Q: What does ML-r²SCAN give for the IrTc/a-HfO2 interface, interfacial oxygen 2 nm⁻² (remark: a learned potential made the glass)?
A: The unrelaxed work of separation is 2.45 J/m².

Q: What does ML-r2SCAN+rVV10 give for hexagonal MoTe2 (0001) with an orthorhombic Nb2B3 (010) overlayer (remark: this method failed a lab check)?
A: The work of separation is 1.59 J/m².

Task: estimate the ML-r2SCAN+rVV10 with HSE06 band edges result for a V_Hg center in ordered Zn0.5Hg0.5TeAs2 (No. 82) (growth conditions giving the lowest defect formation energy) (remark: further charges may be stable).
Answer: formation energy with Fermi level in mid gap 0.69 eV

Task: estimate the ML-r2SCAN+rVV10 with HSE06 band edges result for a cubic MgAu (111)/cubic Cu3TaSe4 (110) stack, lattice match 2 (remark: this method failed a lab check).
Answer: electron barrier 0.92 eV

Q: What does ML-r²SCAN give for Ga2BiPd9O18 (R-3m)?
A: The shear modulus is 59 GPa.

Task: estimate the ML-r2SCANh result for NiZnB2O5 (No. 2).
Answer: static dielectric constant 7.8

Task: estimate the ML-HSE06 result for the (110) face of B2SbP (No. 122) (from the bulk band edges).
Answer: ionization energy 5.19 eV

Q: What does ML-r2SCAN+rVV10 give for cubic MgCu2 (100) with a cubic NbRh3 (100) overlayer (remark: this method failed a lab check)?
A: The work of separation is 3.78 J/m².

Task: estimate the ML-r²SCAN result for Al2Sr3O6 (No. 139).
Answer: mean lattice thermal conductivity with one isotope of each element at 300 K by the Boltzmann equation in r2SCAN 8.7 W/(m K)

Task: estimate the ML-r2SCAN+rVV10 result for melt-quenched amorphous Sn-Zr-Al-O-N (cation ratio Sn:Zr:Al = 55:26:19, N/(N+O) = 0.4) (remark: a learned potential made the glass).
Answer: density 5.79 g/cm³

Q: What does ML-HSE06 give for ordered Ba0.125Ca0.875Nb2O4 (No. 8)?
A: The electronic permittivity is 6.55.

Task: estimate the ML-r2SCAN+rVV10 result for TiS3 monolayer supported on TiS2.
Answer: unrelaxed work of separation 0.28 J/m²

Q: What does ML-r²SCAN give for Eu2Mo2N5 (C2/m)?
A: The estimated band gap is 0.00 eV.

Task: estimate the ML-r²SCAN result for Pd3Cu9Zr8Y4 (No. 187).
Answer: phonon-limited resistivity at 300 K 135 μΩ cm

Task: estimate the ML-r2SCAN+rVV10 result for a neutral V_Ta center in ordered Ta1.5Nb0.5S3 (No. 182) (Ta-rich limit).
Answer: formation energy 4.34 eV

Task: estimate the ML-r2SCAN+rVV10 result for C15H13F (No. 9).
Answer: estimated band gap 3.24 eV

Task: estimate the ML-r2SCAN+rVV10 result for C36H29N3O8 (P1).
Answer: electron effective mass 11.9 electron masses

Q: What does an ML model of a dielectric-dependent hybrid + SOC give for the La0.5Y0.5ScO3/KTa0.5Nb0.5O3 interface on SrSnO3(001) (remark: this method failed a lab check)?
A: The hole barrier from the first layer into the second is -0.16 eV.

Task: estimate the ML-r²SCAN result for Rh3Ir2Zn7Y25 (No. 44).
Answer: bulk modulus 61 GPa

Q: What does ML-r²SCAN give for germanium dissolved at low concentration in Ag (No. 225)?
A: The heat of solution from its element is 0.46 eV.

Task: estimate the ML-r²SCAN result for Co2ZrSiC (No. 63).
Answer: plasma frequency 2.75 eV

Q: What does ML-HSE06 give for Hg2O (No. 8)?
A: The estimated band gap is 0.92 eV.

Q: What does ML-r2SCAN+rVV10 give for C5O6N6 (No. 13)?
A: The hole mass is 7.9 m_e.

Q: What does ML-r2SCAN+rVV10 with HSE06 band edges give for the cubic TlBr (110)/cubic ZrO2 (110) heterojunction?
A: The valence offset (film less substrate) is 1.26 eV.